# Values estimated by a neural network for known or invented materials (not simulated directly)

* amorphous (Ta2O5)0.397(Al2O3)0.328(SiO2)0.276: ML-DFT (r2SCAN) (remark: a learned potential made the glass) formation energy -3.00 eV/atom
* amorphous Ge21As32Sb13Se34 (at.%): ML-r2SCAN+D3 (remark: a learned potential made the glass) formation energy -0.03 eV/atom
* amorphous (Al2O3)0.385(Y2O3)0.325(SiO2)0.291: ML-DFT (r2SCAN) (remark: a learned potential made the glass) formation energy -3.37 eV/atom
* amorphous (MgO)0.74(GeO2)0.2(TiO2)0.06: ML-DFT (r2SCAN) (remark: a learned potential made the glass) formation energy -2.68 eV/atom
* amorphous Sr54As40V6 oxynitride with 34% N: ML-DFT (r2SCAN) (remark: a learned potential made the glass) formation energy -2.09 eV/atom
* amorphous Al69Sb31 oxide: ML-DFT (r2SCAN) (remark: a learned potential made the glass) formation energy -2.66 eV/atom
* amorphous Ga29Ge3Se59S9 (at.%): ML-r2SCAN+D3 (remark: a learned potential made the glass) formation energy -0.43 eV/atom
* amorphous As51Sr49 oxynitride with 22% N: ML-DFT (r2SCAN) (remark: a learned potential made the glass) formation energy -2.18 eV/atom
* amorphous Si56Ti44 oxynitride with 7% N: ML-DFT (r2SCAN) (remark: a learned potential made the glass) formation energy -2.80 eV/atom
* amorphous Ga9Ge19As22Se6S44 (at.%): ML-r2SCAN+D3 (remark: a learned potential made the glass) formation energy -0.24 eV/atom
* amorphous Ge53Si40Se7 (at.%): ML-r2SCAN+D3 (remark: a learned potential made the glass) formation energy -0.21 eV/atom
* amorphous Sb61Sc39 oxide: ML-DFT (r2SCAN) (remark: a learned potential made the glass) formation energy -2.40 eV/atom
* amorphous Sb9S91: ML-r2SCAN+D3 (remark: a learned potential made the glass) formation energy 0.02 eV/atom
* amorphous As15Se62Te23: ML-r2SCAN+D3 (remark: a learned potential made the glass) formation energy 0.07 eV/atom
* amorphous Te68Se32: ML-r2SCAN+D3 (remark: a learned potential made the glass) formation energy 0.09 eV/atom
* amorphous Si0.37Y0.36Al0.27O1.184N0.334: ML-DFT (r2SCAN) (remark: a learned potential made the glass) formation energy -2.86 eV/atom